A fitted model's guesses for possibly hypothetical materials (not first-principles results)

With ML-r2SCAN meta-GGA, we obtain for Rh and Ge on each other's sites in Sc3RhGe3 (Pnma) (charge: 0) a close anti-site pair energy of 1.46 eV.
Calculations on O and Cu on each other's sites in CuB2O4 (P42/mnm) (charge: 0) with ML-r2SCAN+U yield a close anti-site pair energy of 7.75 eV.
Calculations on Zn and Ge on each other's sites in ZnGeO3 (R-3) (charge: 0) with ML-r2SCAN meta-GGA yield a close anti-site pair energy of 1.95 eV.
Calculations on Ca and Sr on each other's sites in SrCaSi (Pnma) (charge: 0) with ML-r2SCAN meta-GGA yield a close anti-site pair energy of 0.35 eV.
Calculations on Mg and Te on each other's sites in Sc7Mg2Te2 (Imm2) (charge: 0) with ML-r2SCAN meta-GGA yield a close anti-site pair energy of 1.03 eV.
With ML-r2SCAN meta-GGA, we obtain for Ga and Co on each other's sites in MnCo5Ga2 (R-3m) (charge: 0) a close anti-site pair energy of 0.33 eV.
With ML-r2SCAN meta-GGA, we obtain for Mn and W on each other's sites in Ti2W13Mn (R-3m) (charge: 0) a close anti-site pair energy of 0.10 eV.
Calculations on Co and Ni on each other's sites in Co2NiGe (Fm-3m) (charge: 0) with ML-r2SCAN meta-GGA yield a close anti-site pair energy of 0.04 eV.
Calculations on Ag and Ba on each other's sites in BaAg2Al (P63/mmc) (charge: 0) with ML-r2SCAN meta-GGA yield a close anti-site pair energy of 2.51 eV.
With ML-r2SCAN meta-GGA, we obtain for Si and Ge on each other's sites in TiGeSi (C2/c) (charge: 0) a close anti-site pair energy of 0.01 eV.
With ML-r2SCAN+rVV10, we obtain for Al and Zn on each other's sites in AlZnS2 (R3m) (charge: 0) a close anti-site pair energy of 0.28 eV.
With ML-r2SCAN+rVV10, we obtain for As and N on each other's sites in In3Hg2Sb5AsN (R3m) (charge: 0) a close anti-site pair energy of 1.00 eV.
With ML-r2SCAN meta-GGA, we obtain for Mg and Si on each other's sites in Mg2Si (I4/mmm) (charge: 0) a close anti-site pair energy of 2.90 eV.
With ML-r2SCAN+rVV10, we obtain for Cd and Be on each other's sites in Be4CdTe5 (P3m1) (charge: 0) a close anti-site pair energy of -0.25 eV.
With ML-r2SCAN meta-GGA, we obtain for Zr and Ag on each other's sites in Zr4CuAg (P4/mmm) (charge: 0) a close anti-site pair energy of 1.31 eV.
Calculations on Li and Ti on each other's sites in LiTiMoO4 (P4122) (charge: 0) with ML-r2SCAN+U yield a close anti-site pair energy of 1.20 eV.
Calculations on Ca and S on each other's sites in Ca3La2Y2S8 (Pm) (charge: 0) with ML-r2SCAN meta-GGA yield a close anti-site pair energy of 6.16 eV.
Calculations on Cd and Cu on each other's sites in Cu3Cd2Zn (R-3m) (charge: 0) with ML-r2SCAN+rVV10 yield a close anti-site pair energy of 0.76 eV.
Calculations on Cd and Ge on each other's sites in CdGe2O5 (C2/c) (charge: 0) with ML-r2SCAN meta-GGA yield a close anti-site pair energy of 3.31 eV.
With ML-r2SCAN meta-GGA, we obtain for Au and Cu on each other's sites in PdCu5Au2 (P4/mbm) (charge: 0) a close anti-site pair energy of 0.12 eV.
With ML-r2SCAN meta-GGA, we obtain for Mg and Ru on each other's sites in MgRu (P4/nmm) (charge: 0) a close anti-site pair energy of 1.71 eV.
With ML-r2SCAN meta-GGA, we obtain for Hg and Li on each other's sites in Li8Hg (I4/mmm) (charge: 0) a close anti-site pair energy of 0.20 eV.
With ML-r2SCAN meta-GGA, we obtain for Hg and Ta on each other's sites in HgTa4O11 (P6322) (charge: 0) a close anti-site pair energy of 2.66 eV.
With ML-r2SCAN+rVV10, we obtain for Cu and Ta on each other's sites in CuTaTe3 (P21/m) (charge: 0) a close anti-site pair energy of 1.89 eV.